These calculated values have been blurred a little, so none is exact.

Approximate HSE06 predicts the 3D migration barrier for diffusion of interstitial Li in CdTe (cadmium telluride) (#216, zinc-blende, +1 charge state) to be 0.3 eV.
Property: 3D migration barrier; system: Pd migration by the interstitial mechanism in Sc2O3 (Ia-3, bixbyite, charge +2, unpaired electrons: 2) (remark: If the spin changes on the way, to 0 unpaired electrons, the barrier in r2SCAN could be as low as 1.37 eV; If the spin changes on the way, to 0 unpaired electrons, the barrier in HSE06 could be as low as 1.28 eV); approximate r2SCAN value: 2.21 eV.
With approximate HSE06, the migration energy barrier along the [0 1 0] direction for diffusion of interstitial Fe in YF3 (yttrium fluoride) (#62, orthorhombic, neutral, unpaired electrons: 2) (remark: The lowest form's or the saddle's largest moves, in the smaller cell and then in HSE06, add up to over 0.8 Å, so HSE06's value is less sure) is 0.29 eV.
At the approximate HSE06 level, the 3D migration barrier for As migration by the interstitial mechanism in GaP (F-43m, zinc-blende, charge -1) is 1.0 eV.
Turning to diffusion of interstitial Ti in ZnO (zinc oxide) (#186, wurtzite, +4 charge state) (remark: In r2SCAN a form with the displaced host atom further from the guest, or the host further rearranged, lies up to 0.5 eV below the lowest compact form), the approximate HSE06 migration barrier in the (0 0 1) plane amounts to 1.3 eV.
Approximate HSE06 | diffusion of interstitial Fe in Al2O3 (alumina) (#12, θ-phase, +3 charge state, unpaired electrons: 5) | migration energy barrier along the [0 1 0] direction | about 0.05 eV
With exchange and correlation described by approximate r2SCAN, the migration barrier in the (0 0 1) plane for diffusion of interstitial Au in BN (boron nitride) (#194, hexagonal, -1 charge state) is about 0.43 eV.
In the case of Ga migration by the interstitial mechanism in TiO2 (I41/amd, anatase, charge +3), the 3D migration barrier from approximate HSE06 is about 0.93 eV.
The migration energy barrier along the [0 1 0] direction that approximate HSE06 assigns to Sb migration by the interstitial mechanism in YF3 (Pnma, orthorhombic, charge +3) is about 1.18 eV.
The approximate r2SCAN number for the migration barrier in the (0 0 1) plane of diffusion of interstitial C in BN (boron nitride) (#194, hexagonal, neutral, unpaired electrons: 2) is 0.61 eV.
The short answer is that the approximate HSE06 migration barrier in the (0 0 1) plane for diffusion of interstitial vanadium in MoS2 (molybdenum disulfide) (#194, bulk 2H, +2 charge state, unpaired electrons: 3) (remark: r2SCAN's barrier changed by -0.14 eV from the smaller supercell to the larger, so it may not be converged in the cell's size) is about 1.41 eV.
If you need the 3D migration barrier for diffusion of interstitial Cr in ordered Si0.5Ge0.5 (#216, ordered zinc-blende, +1 charge state, unpaired electrons: 5), approximate HSE06 gives 0.86 eV.
In the approximate HSE06 description of diffusion of interstitial P in WS2 (tungsten disulfide) (#194, bulk 2H, -1 charge state), the migration barrier in the (0 0 1) plane is about 2.98 eV.
Applied to diffusion of Si-site Ga via Si vacancies in SiC (silicon carbide) (#216, 3C, -2 charge state, unpaired electrons: 3) (remark: The lowest form has the vacancy as far from the guest as the definition allows, so they may repel, and be kept together only by the definition; If the spin changes on the way, to 1 unpaired electrons, the barrier in r2SCAN could be as low as 3.69 eV; If the spin changes on the way, to 1 unpaired electrons, the barrier in HSE06 could be as low as 3.60 eV), approximate r2SCAN gives the 3D migration barrier as about 3.91 eV.
Turning to diffusion of Hf-site Zr via Hf vacancies in HfO2 (hafnium oxide) (#29, polar orthorhombic, -4 charge state) (remark: The r2SCAN search in 96 sites also met a path whose top is at only about 2.3 eV), the approximate HSE06 migration barrier in the (0 1 0) plane amounts to about 2.46 eV.
When diffusion of interstitial He in HfSiO4 (hafnium silicate) (#141, zircon-type, neutral) is treated with approximate HSE06, the migration energy barrier along the [0 0 1] direction is 0.1 eV.
Question: For diffusion of Si-site S via Si vacancies in Si (silicon) (#227, diamond-cubic, neutral) (remark: By r2SCAN's final energies the form with 2 unpaired electrons is 0.03 eV lower, but its own barrier failed a test; By HSE06's final energies the form with 2 unpaired electrons is 0.12 eV lower, but its own barrier failed a test), what is the 3D migration barrier in approximate r2SCAN? Answer: 2.25 eV.
Approximate HSE06 predicts the migration energy barrier along the [0 0 1] direction for diffusion of interstitial He in BeO (beryllium oxide) (#186, wurtzite, neutral) to be 2.3 eV.
